Estimates for ideal, clean interfaces

compound; functional; remark; work of separation W_sep [J/m²]
pyrite-type PdAs2(100)/hexagonal Hf(10-11) interface; ML-r2SCAN+rVV10; -; 3.57
tetragonal Ta2Si(101)/B2 TiRe(111) interface; ML-r2SCAN+rVV10; -; 5.49
P21/m Ir4Si5(001) on Fm-3m HoAs(100); ML-r2SCAN+rVV10; -; 1.84
rhombohedral KErS2(0001)/cubic ZrO2(111) interface; ML-r2SCAN+rVV10; -; 0.23
orthorhombic BaZnF4(010)/cubic Na2Se(111) interface; ML-r2SCAN+rVV10; -; 0.47
L12 Ni3Si(110)/hexagonal PdTe(10-10) interface; ML-r2SCAN+rVV10; -; 2.7
β-BeO2H2(101)/hexagonal BeO(10-10) interface; ML-r2SCAN+rVV10; -; 1.09
P6/mmm YSi2(10-10) on C2/c Ba2ZnO3(001); ML-r2SCAN+rVV10; this method failed a lab check: work of separation; 1.29
Pm-3m YbIn(111) on Fm-3m KCl(100); ML-r2SCAN+rVV10; this method failed a lab check: work of separation; 0.43
fcc Pd(110)/monoclinic PbTi3O7(100) interface; ML-r2SCAN+rVV10; this method failed a lab check: work of separation; 1.14
hexagonal NbSi2(0001)/β-PbF2(111) interface; ML-r2SCAN+rVV10; this method failed a lab check: work of separation; 1.14
P63/mcm Hf5Si3(10-10) on I4/mmm Y2BiO2(001); ML-r2SCAN+rVV10; -; 2.66
hexagonal Mg(10-11)/HfO2(011) [Pbca] interface; ML-r2SCAN+rVV10; this method failed a lab check: work of separation; 1.49
tetragonal HfSiS(001)/orthorhombic Zr3AlN(010) interface; ML-r2SCAN+rVV10; -; 2.38
cubic TmMg(100)/orthorhombic V6Si5(010) interface; ML-r2SCAN+rVV10; -; 3.36
tetragonal Bi2O2Te(103)/cubic TlBr(110) interface; ML-r2SCAN+rVV10; -; 0.44
rhombohedral RbTbS2(10-14)/cubic TiNiSn(110) interface; ML-r2SCAN+rVV10; -; 1.25
antiperovskite Ti3InN(110)/hexagonal MoSe2(0001) interface; ML-r2SCAN+rVV10; this method failed a lab check: work of separation; 1.8
tetragonal NbTe4(110)/fcc Rh(111) interface; ML-r2SCAN+rVV10; -; 1.74
cubic Rb2Se(111)/perovskite YScO3(110) interface; ML-r2SCAN+rVV10; -; 0.82
Ce(111) on VN(001) (rock salt structure); ML-r2SCAN+rVV10; this method has passed no lab check, and failed one on pairs that react; 2.65
δ-Ni2Si(100)/tetragonal NbP(001) interface; ML-r2SCAN+rVV10; -; 4.46
I41/amd Sn(100) on P63mc PbI2(0001) [4H polytype]; ML-r2SCAN+rVV10; this method failed a lab check: work of separation; 0.24
P63/m Nb3Se4(11-20) on P63mc InN(10-10); ML-r2SCAN+rVV10; this method failed a lab check: work of separation; 1.33